| Crystal | Symmetry | Theory | Remark | Result |
|---|---|---|---|---|
| SrMg2F6 | P-31m | ML-r²SCAN+U | - | zero-point vibrational energy (ZPVE) 53.2 meV per atom |
| BaTi2O5 | Pmmn | ML-DFT (r2SCAN) | - | constant-volume specific heat capacity at 298 K 0.492 J/g·K |
| orthorhombic AuNaO₈Pm₄ | #65 | ML-DFT (r2SCAN) | 4f levels left out | estimated SOC-corrected minimum direct gap 2.36 eV |
| rhombohedral Fe₆Mg₃O₁₅Te | #155 | ML-r²SCAN+U | - | maximum local magnetic moment 3.9 Bohr magnetons |
| Cu8As3Se | Pmma | ML-DFT (r2SCAN) | - | density of states at the Fermi level 0.315 per eV per atom |
| tetragonal GeSY₂ | #141 | ML-r²SCAN+rVV10 | - | resistivity–mean free path product along the best axis 63.9 ×10⁻¹⁶ Ω m² |
| rhombohedral Ag₃Cs₂F₁₂Na | #148 | ML-r²SCAN + SOC | - | VB spin splitting 0.00 meV |
| tetragonal AgBa₈ | #139 | ML-DFT (r2SCAN) | - | minimum Drude plasma frequency over polarization directions 1.64 eV |
| SrTi2O5 | Pmmn | ML-r²SCAN + SOC | - | VB spin splitting 0.00 meV |
| monoclinic Al₃Bi₃Ga₂Se₁₂ | #14 | ML-r²SCAN+U | - | estimated minimum direct band gap 1.81 eV |
| Ba2NiSbN | P4/mmm | ML-DFT (r2SCAN) | - | volume-normalised absorption cross-section of a small spherical particle in water over 700–1350 nm 4.28 μm²/μm³ |
| Al6NiHg4Ru | P63/mmc | ML-DFT (r2SCAN) | - | ε_2^inter(1 eV) 36.0 |
| tetragonal Ni₆WZn | #123 | ML-DFT (r2SCAN) | - | elastic constant C66 147.6 GPa |
| cubic InPdRuZn | #216 | ML-DFT (r2SCAN) | - | ε_1 at 633 nm -0.9 |
| AlGaSb (Al content 81.25%)/In₀.₈₁₂₅Al₀.₁₈₇₅As₀.₆₈₇₅Sb₀.₃₁₂₅ heterojunction on GaSb(001) | - | ML-HSE06 + SOC | - | estimated band gap E_g of In₀.₈₁₂₅Al₀.₁₈₇₅As₀.₆₈₇₅Sb₀.₃₁₂₅ 0.393 eV |
| non-crystalline Zr-B-Ti-Nb (8 at.% B, 7 at.% Ti and 7 at.% Nb, balance Zr) | - | ML-DFT (r2SCAN) | a learned potential made the glass | mean bond distance 3.108 Å |